Surrogate-model predictions

{"compound": "TaAs2(20-1) [C2/m] on top of BaTiO3(11-20) [R3m]", "method": "ML-estimated r2SCAN+rVV10", "remark": "this method failed a lab check: work of separation", "interfacial work of separation [J m-2]": 0.8}
{"compound": "P63/mmc Ru2B3(10-12) on Pm-3m TbZn(110)", "method": "ML-estimated r2SCAN+rVV10", "interfacial work of separation [J m-2]": 3.7}
{"compound": "Ba4As2O(001) [I4/mmm] on top of TcP3(100) [Pnma]", "method": "ML-estimated r2SCAN+rVV10", "interfacial work of separation [J m-2]": 0.9}
{"compound": "ScNi2(100) [Fd-3m] on top of AuSn(10-11) [P6_3/mmc]", "method": "ML-estimated r2SCAN+rVV10", "interfacial work of separation [J m-2]": 2.9}
{"compound": "Cu3Au(100) [Pm-3m] on top of Ti3Al(10-10) [P6_3/mmc]", "method": "ML-estimated r2SCAN+rVV10", "interfacial work of separation [J m-2]": 3.9}
{"compound": "Ag2F(01-11) [P-3m1] on top of Ti4O5(001) [I4/m]", "method": "ML-estimated r2SCAN+rVV10", "interfacial work of separation [J m-2]": 2.2}
{"compound": "PtSb(10-11) [P6_3/mmc] on top of Na(110) [Im-3m]", "method": "ML-estimated r2SCAN+rVV10", "interfacial work of separation [J m-2]": 1.6}
{"compound": "Ir(111) [Fm-3m] on top of PrOBr(001) [P4/nmm]", "method": "ML-estimated r2SCAN+rVV10", "remark": "this method failed a lab check: work of separation", "interfacial work of separation [J m-2]": 0.5}